Machine-learning estimates, not calculations

With surrogate HSE06, we obtain for vacancy-assisted diffusion of substitutional copper on aluminum sites in aluminum(III) oxide (C2/m) (θ-phase, charge state -4) a migration barrier of 2.29 eV.

With ML-predicted r2SCAN, we obtain for vacancy-assisted diffusion of substitutional yttrium on zinc sites in zinc monoselenide (F-43m) (zinc-blende, charge state -1) a migration barrier of 1.62 eV.

Calculations on F migration by the vacancy mechanism in BeO (P63mc) (wurtzite, on O's site, paired with a vacancy of O, charge +3) with ML-r2SCAN yield a migration barrier of 1.89 eV.

With ML-predicted r2SCAN, we obtain for interstitial vanadium diffusion in carborundum (P6_3mc) (4H, charge state +1) a migration barrier of 2.95 eV.

With estimated HSE06, we obtain for Ru_i migration in elemental silicon (Fd-3m) (diamond-cubic, charge state +2) a migration barrier of 1.26 eV.

With ML-r2SCAN, we obtain for vacancy-assisted diffusion of substitutional indium on germanium sites in germanium(IV) oxide (P4_2/mnm) (rutile, charge state -5) a migration barrier of 2.51 eV.

Calculations on B migration by the interstitial mechanism in ZnTe (F-43m) (zinc-blende, charge +3) with surrogate r2SCAN yield a migration barrier of 0.9 eV.

With surrogate HSE06, we obtain for vacancy-assisted diffusion of substitutional lanthanum on scandium sites in scandium sesquioxide (Ia-3) (bixbyite, charge state -3) a migration barrier of 2.83 eV.